Estimates, from a fitted model

This thesis concerns In0.539Nb1.74Ta1.26Te4, which has an ML-estimated bulk modulus of 110 gigapascals.
fwiw the ML-estimated compression modulus of H2InLiO7Si2 is 85 GPa